Estimated by a model fitted to DFT

When C on Si's site next to interstitial Li in alpha-quartz SiO2 [P3221] is calculated with ML-estimated hybrid DFT (HSE06), the binding energy E$_{b}$ (Fermi energy at the conduction band edge, isolated defects minus complex) is 2.07 eV.
When C on Ge's site next to interstitial Be in diamond-cubic Ge [Fd-3m] is calculated with ML-predicted hybrid DFT (HSE06), the binding energy E$_{b}$ (C$_{Ge}^{×}$ + Be$_{i}^{×}$ -> (C$_{Ge}$–Be$_{i}$)$^{×}$, isolated defects minus complex) is 0.95 eV.
When a pair made of a Zr vacancy and the Fe interstitial (V$_{Zr}$–Fe$_{i}$) in monoclinic zirconium oxide [P2$_{1}$/c, #14] is calculated with surrogate hybrid DFT (HSE06), the binding energy E$_{b}$ (V$_{Zr}$′ + Fe$_{i}^{••}$ -> (V$_{Zr}$–Fe$_{i}$)$^{•}$, isolated defects minus complex) is 3.62 eV.
When a pair made of Ba replacing Hf and an O vacancy (Ba$_{Hf}$–V$_{O}$) in hafnium zirconate [Pc, #7] (ordered alloy phase) is calculated with ML-hybrid DFT (HSE06), the binding energy E$_{b}$ (Fermi energy at mid-gap, isolated defects minus complex) is 2.28 eV.